Output of a DFT surrogate for materials that may not exist (not calculations)

## Li3In4IrS7 (space group Fdd2)
ML-r²SCAN results
hole mass: 1.70 m_e